| formula | functional | remark | work of separation [J/m²] |
|---|---|---|---|
| Mg-terminated KMgF3 (001) covered by K (110) | ML-r²SCAN+rVV10 | this method failed a lab check | 0.3 |